compound, symmetry, theory, long-wavelength index of refraction
Cs2Li3I5, C2/m, ML-r2SCAN+rVV10 shifted to the HSE06 gap, 1.82
K2ZrSnS4, "P2/m, No. 10", ML-r2SCAN+rVV10 shifted to the HSE06 gap, 2.81
Si2Bi2BH10BrO7, "P-1, No. 2", ML-r2SCAN+rVV10 shifted to the HSE06 gap, 1.82
NaMgCrF6, C2/c, ML-r2SCAN+U shifted to the HSE06 gap, 1.425
Cu6Si2Cl6O7, "I4/m, No. 87", ML-r2SCAN shifted to the HSE06 gap, 1.84
Ti2OsPdSn2, "I-42d, No. 122", ML-r2SCAN shifted to the HSE06 gap, 4.57
rubidium tetrachloroferrate(III) (RbFeCl4), "Pnma, No. 62", ML-r2SCAN+U+rVV10 shifted to the HSE06 gap, 1.72
gadolinium dioxymonocyanamide (Gd2O2(CN2)), "P-3m1, No. 164", ML-r2SCAN shifted to the HSE06 gap, 1.97